Estimates for ideal, clean interfaces

C2/m Nb6C5(021) on Cmcm CrB(111) was studied in ML-predicted r2SCAN+rVV10, where its W_sep equals 3.51 J/m2.
Within ML-predicted r2SCAN+rVV10, cubic strontium sulfide (100) deposited on hexagonal tungsten disulfide (0001) is found to have a W_sep of 0.32 J/m2.
Within ML-predicted r2SCAN+rVV10, cubic indium arsenide (100) deposited on cubic gallium nitride (100) is found to have a W_sep of 2.79 J/m2.
Within ML-predicted r2SCAN+rVV10, cubic cobalt disilicide (111) deposited on pyrochlore bismuth ruthenate (111) is found to have a W_sep of 3.07 J/m2.